Surrogate-model predictions

| Formula | Symmetry | System | Functional | Binding energy for E_F pinned at mid-gap [eV] |
|---|---|---|---|---|
| diamond cubic Si | Fd-3m | nearest-neighbour configuration of the S-on-Si substitution and the F interstitial | ML-predicted HSE06 | 1.53 |